# Surrogate-model predictions for known or invented materials (not first-principles results)

ML-r2SCAN meta-GGA predicts that GdSr2O3Br in Pc has an electron effective mass m* of 0.53 m_e. ML-HSE06 + SOC predicts that Zn0.6875Mg0.3125O/In0.25Al0.0625Ga0.6875N, strained to GaN (0001) (remark: this method failed a lab check) has a ΔE_v (Mg0.3125Zn0.6875O relative to In0.25Al0.0625Ga0.6875N) of -0.39 eV. ML-r2SCAN meta-GGA gives Sr2RuO4 (distrontium ruthenate) in P4122 (remark: without LO-TO splitting) an ω_max(Γ) of 673 1/cm. ML-HSE06 hybrid DFT gives As2O5 in Pnma a predicted band gap E_g of 3.68 eV. ML-r2SCAN+rVV10 gives a (20-3)-oriented surface of InBi2S4I in C2/m a surface energy of 0.35 J/m^2. ML-HSE06 on a learned potential's paths gives K_i migration in KBr·H2O in Cmcm (ion charge: 1, path: the easiest) a migration energy barrier of 0.25 eV. ML-r2SCAN meta-GGA predicts that scandium rhodium carbide (Sc3RhC) in Cmcm has a predicted band gap E_g of 0.00 eV. ML-r2SCAN+rVV10 predicts that amorphous Si0.59Sn0.27Ba0.14O0.56N0.87 (remark: a learned potential made the glass) has a formation energy per atom of -1.57 eV per atom.